# Values estimated by a neural network for materials that may not exist

ML-r2SCAN+U run on CrRhSnO6 [P4_2nm] finished: d ln μ/d ln V of the magnetic moment μ = 1.2